Surrogate-model predictions

Calculations on the tantalum nitride (11-20) (P-62m)/titanium carbide (100) interface with estimated r²SCAN+rVV10 yield a work of separation (WoS) of 1.3 J m⁻².
With estimated r²SCAN+rVV10, we obtain for the tantalum arsenide (103)/copper indium diselenide (110) interface (remark: this method failed a lab check: work of separation) a work of separation (WoS) of 0.77 J m⁻².